These calculated values have been blurred a little, so none is exact

The nearest-neighbour pair of Be on the B sublattice and an extra H atom between lattice sites in BN in F-43m was studied in approximate HSE06, where its transition level for 0/-2 relative to the VBM equals 5.17 eV.
Within approximate HSE06, interstitial H in bixbyite Y2O3 is found to have a +1/-1 level, VBM-referenced of 3.56 eV.
A complex of a lanthanum atom occupying a hafnium site and substitutional scandium on the hafnium sublattice in baddeleyite-type HfO2 was studied in approximate HSE06 (remark: the host may rearrange around La_Hf–Sc_Hf(0)), where its ε(0/-2) − E_V equals 1.08 eV.
Within approximate HSE06, the nearest-neighbour pair of a vacant Zr site and a single P atom replacing Si in zircon (ZrSiO4) (remark: P_Si–v_Zr can rearrange into a lower defect) is found to have a location of ε(-1/-3) above the valence band edge of 1.5 eV.